Machine-learning estimates, not calculations

{"compound": "alpha-Al2O3", "space_group": "R-3c", "system": "Cl-on-O substitution directly beside an interstitial Be atom", "method": "estimated HSE06", "remark": "shallow levels aren't counted", "position of the +3/+1 level above the VBM [eV]": 5.42}
{"compound": "litharge-type SnO", "system": "Cu_i-Fe_i complex", "method": "ML-HSE06", "E_B (neutral) [eV]": 0.29}
{"compound": "B4 ZnO", "system": "one Ca atom in place of a host Zn atom with substitutional N on the O site as its nearest neighbour", "method": "ML-HSE06", "binding energy for Ca_Zn(0) + N_O(-1) → Ca_Zn–N_O(-1) [eV]": -0.28}
{"compound": "monoclinic HfO2", "system": "Mg_Hf-Se_O complex", "method": "ML-HSE06", "complex binding energy for total charge 0 [eV]": 2.25}